ML-r²SCAN gives hexagonal Ni$_{12}$Er$_2$Ge$_7$ in P$\bar{6}$ a bulk modulus K of 162 GPa.
ML-r2SCAN+rVV10 with HSE06 band edges predicts that Fm-3m ZrC(100) on P21/c Sr2B2O5(001) (remark: this method failed a lab check) has an E$_c$ − E$_F$ at the interface of 2.18 eV.
ML-GW (G0W0@r2SCAN) predicts that rhombohedral Bi$_2$Sr$_3$Se$_6$ in R$\bar{3}$m has an estimated band-gap energy of 1.51 eV.
ML-r2SCAN+rVV10 with HSE06 band edges predicts that the tin disulfide (0001) [P$\bar{3}$m1]/carbon(111) [Fd$\bar{3}$m] heterojunction, fit 2 has a ΔE$_v$ (SnS$_2$ relative to C) of 0.27 eV.
ML-DD-RSH-CAM gives Te on P's site in Al2AsP in P-4m2 (remark: further charges may be stable) a transition level ε(0/+) measured from the VBM of 2.03 eV.
ML-r2SCAN+rVV10 with HSE06 band edges gives a purple plague (111) contact to monolayer germanium monosulfide (remark: this method failed a lab check) an E$_c$ − E$_F$ at the interface of 0.96 eV.
ML-r²SCAN gives hexagonal PaRb$_2$Si$_3$O$_9$ in P6$_3$/m an electronic dielectric constant of 2.79.
ML-r²SCAN gives tetragonal gold diantimonide in P4/mmm a bulk modulus K of 77 GPa.
an ML model of a dielectric-dependent hybrid + SOC gives the lead zirconate–Ba$_x$Sr$_{1-x}$ZrO$_3$ (x = 0.5) heterointerface, pseudomorphic on LaAlO$_3$(001) (remark: this method failed a lab check) a ΔE$_c$ (Ba$_{0.5}$Sr$_{0.5}$ZrO$_3$ relative to PbZrO$_3$) of 0.94 eV.
an ML model of a dielectric-dependent hybrid + SOC predicts that the calcium zirconate–lead zirconate heterointerface, pseudomorphic on PrScO$_3$(001) (remark: this method failed a lab check) has a ΔE$_v$ (CaZrO$_3$ relative to PbZrO$_3$) of -1.27 eV.
ML-r2SCAN with HSE06 band edges gives interstitial O in tetragonal V$_2$BiTbO$_8$ in I$\bar{4}$m2 (remark: further charges may be stable; 4f levels left out) a transition level ε(−/0) measured from the VBM of 1.85 eV.
ML-r²SCAN gives ScMg2Pd in I4/mmm an estimated band-gap energy of 0.00 eV.